Estimated by a model fitted to DFT

crystal & method & remark & work of separation [J/m²] \\
\hline
hexagonal Cr₂AlC(10-10)/hexagonal BeO(10-10) junction & ML-r2SCAN+rVV10 & this method failed a lab check: work of separation & 0.8 \\